Machine-learning estimates for real and hypothetical materials (not calculations):

When the (10-14) surface of MgTiN2 in R-3m is calculated with an ML model of the study of adsorption in HSE06+D4 (starting from r²SCAN+rVV10's structures), the adsorption energy E<sub>ads</sub> of CO calculated using HSE06 with the D4 dispersion correction is -0.8 eV.